{"formula": "tetragonal Pb2ZrTiO6(100) [perovskite (110)]/monoclinic LaTaO4(100) junction", "xc": "ML-r2SCAN+rVV10", "remark": "this method failed a lab check", "separation work [J/m^2]": 1.52}